Surrogate-model predictions for known or invented materials (not first-principles results)

At the ML-r²SCAN+rVV10 shifted to the HSE06 gap level, Pt(HF2)F4 in C2/m shows a direct optical absorption onset E_onset at 10 μm⁻¹ of 2.17 eV.
At the ML-r²SCAN shifted to the HSE06 gap level, Rb3AuSe2 in I4132 shows a direct optical absorption onset E_onset at 10 μm⁻¹ of 3.81 eV.
According to ML-r²SCAN shifted to the HSE06 gap, Hf3Tl8C21N24O8 in Pmmn has a direct optical absorption onset E_onset at 10 μm⁻¹ of 4.69 eV.
According to ML-r²SCAN+rVV10 shifted to the HSE06 gap, Rb6BaCl8 in #225 has a direct optical absorption onset E_onset at 10 μm⁻¹ of 7.10 eV.
According to ML-r²SCAN shifted to the HSE06 gap, CsBaF3 in #221 has a direct optical absorption onset E_onset at 10 μm⁻¹ of 8.95 eV.
At the ML-r²SCAN shifted to the HSE06 gap level, Sn15GeH64 in #1 shows a direct optical absorption onset E_onset at 10 μm⁻¹ of 5.76 eV.
At the ML-r²SCAN shifted to the HSE06 gap level, TlLa(SeO3)2 in R-3 shows a direct optical absorption onset E_onset at 10 μm⁻¹ of 5.23 eV.
At the ML-r²SCAN shifted to the HSE06 gap level, rubidium hydrogen selenate in #14 shows a direct optical absorption onset E_onset at 10 μm⁻¹ of 7.16 eV.
According to ML-r²SCAN shifted to the HSE06 gap, Na3LiIrO4 in #15 has a direct optical absorption onset E_onset at 10 μm⁻¹ of 2.38 eV.
At the ML-r²SCAN+rVV10 shifted to the HSE06 gap level, MgPNS2 in #14 shows a direct optical absorption onset E_onset at 10 μm⁻¹ of 5.09 eV.
At the ML-r²SCAN+rVV10 shifted to the HSE06 gap level, CsHgScCl6 in #149 shows a direct optical absorption onset E_onset at 10 μm⁻¹ of 4.69 eV.
At the ML-r²SCAN shifted to the HSE06 gap level, Ba2MgSb2O8 in C2/m shows a direct optical absorption onset E_onset at 10 μm⁻¹ of 5.37 eV.
At the ML-r²SCAN+rVV10 shifted to the HSE06 gap level, BaScInTe3 in #63 shows a direct optical absorption onset E_onset at 10 μm⁻¹ of 1.98 eV.
At the ML-r²SCAN shifted to the HSE06 gap level, K2CdSiO4 in #62 shows a direct optical absorption onset E_onset at 10 μm⁻¹ of 5.54 eV.
According to ML-r²SCAN shifted to the HSE06 gap, Mn3ScO6 in #1 has a direct optical absorption onset E_onset at 10 μm⁻¹ of 2.54 eV.
According to ML-r²SCAN shifted to the HSE06 gap, RaZrIrO6 in P-31c has a direct optical absorption onset E_onset at 10 μm⁻¹ of 2.36 eV.